Machine-learning estimates for materials that may not exist.

## NaTaO<sub>3</sub>–NaSb<sub>0.5</sub>Ta<sub>0.5</sub>O<sub>3</sub> heterointerface (substrate: LaAl<sub>0.5</sub>Ga<sub>0.5</sub>O<sub>3</sub>(001))
an ML model of a dielectric-dependent hybrid + spin-orbit coupling results
remark: this method failed a lab check
hole barrier from the first layer into the second: 0.39 eV

## Sr<sub>0.5</sub>Ba<sub>0.5</sub>HfO<sub>3</sub>–KTaO<sub>3</sub> heterointerface (substrate: SrZr<sub>0.5</sub>Hf<sub>0.5</sub>O<sub>3</sub>(001))
an ML model of a dielectric-dependent hybrid + spin-orbit coupling results
remark: this method failed a lab check
hole barrier from the first layer into the second: -0.48 eV